## Sc3MgRh in C2/m
ML-r2SCAN results
interband ε2 averaged over 800–2500 nm: 40

## U3Cu18Si2Ni9Ge4 in C2/m, #12
ML-r2SCAN results
R at λ = 450 nm: 53 %